ML-r²SCAN predicts that amorphous Zr64Fe23Pd13 (remark: a learned potential made the glass) has a density of 7.34 g/cm³.
ML-r²SCAN+rVV10 gives the (110) surface of Rb2PoBr2Cl4 in I4/m an ionization energy of 6.86 eV.